G-phase Pd16Hf6Si7 / ML-r²SCAN / position of the lowest plasmon resonance 17.6 eV